Machine-learning estimates, not calculations

Compound & Symmetry & Case & Method & Remark & Result \\
\hline
SnO2 & - & Br on interstitial sites carrying total charge +3, rutile & ML-r2SCAN & - & rate-limiting migration barrier 1.11 eV \\
bulk 2H-WS2 & - & Nb_W-Ti_W complex & ML-predicted HSE06 & - & charge-neutral pair binding energy -0.07 eV \\
wurtzite GaN & - & nearest-neighbor pair of a V_Ga vacancy and magnesium in place of one gallium atom & surrogate HSE06 & - & binding energy (attraction positive) for Mg_Ga(-1) + v_Ga(+1) → Mg_Ga–v_Ga(0) 0.56 eV \\
cubic ZnSe & - & tellurium replacing a selenium atom beside potassium at a zinc site & surrogate HSE06 & shallow levels aren't counted & transition level above valence band (+1/-1) 0.52 eV \\
molybdenite (MoS2) & P63/mmc & Sc at a Mo site paired with a S vacancy & ML-estimated HSE06 & - & binding energy of the neutral pair 0.49 eV \\
zircon (ZrSiO4) & - & Te on the O sublattice adjacent to the La_Zr substitutional defect & surrogate HSE06 & - & binding energy (positive if they attract) (La_Zr(-1) + Te_O(0) → La_Zr–Te_O(-1)) 0.29 eV \\
β-Ga2O3 & - & chlorine atom occupying an oxygen site paired with a cobalt interstitial & estimated HSE06 & - & binding energy of the neutral pair -0.52 eV \\
ZB InP & - & nearest-neighbor pair of Lu in place of one In atom and As in place of one P atom & ML-predicted HSE06 & - & binding energy (positive if they attract) (between neutral defects) -0.03 eV \\
cubic diamond (C) & - & Be on C's site next to Be on C's site & ML-predicted HSE06 & - & fixed-charge binding energy for Be_C(0) + Be_C(0) → Be_C–Be_C(0) 4.23 eV \\
BeO & P63mc & tellurium migration by the vacancy mechanism, wurtzite, on O's site, paired with a vacancy of O, charge -2 & ML-estimated r2SCAN & - & migration barrier 5.71 eV \\
polar orthorhombic HfO2 & - & complex of a vacancy on the O sublattice and Lu at a site normally held by Hf at nearest-neighbour separation & ML-estimated HSE06 & - & complex binding energy for total charge +2 0.5 eV \\
bixbyite In2O3 & - & substitutional Mo on the In sublattice paired with a missing O atom & surrogate HSE06 & - & energy gain upon Mo_In(+1) + v_O(+2) → Mo_In–v_O(+3) -0.58 eV \\
4H-SiC & - & nearest-neighbor pair of tellurium replacing a silicon atom and aluminum replacing a carbon atom & ML-HSE06 & - & binding energy in the neutral charge state 2.3 eV \\
GaP & - & substitutional Sr on the Ga sublattice diffusing with a Ga vacancy in the -4 charge state, zinc-blende & ML-predicted HSE06 & - & energy barrier for diffusion (excluding formation) 2.49 eV \\
hafnon (HfSiO4) & - & single Ni interstitial immediately neighbouring substitutional La on the Si site & surrogate HSE06 & - & association energy for La_Si(+1) + Ni_i(+2) → La_Si–Ni_i(+3) 0.81 eV \\
β-Si3N4 & - & interstitial Cd atom in charge state 0 & surrogate r2SCAN & - & migration barrier 0.07 eV \\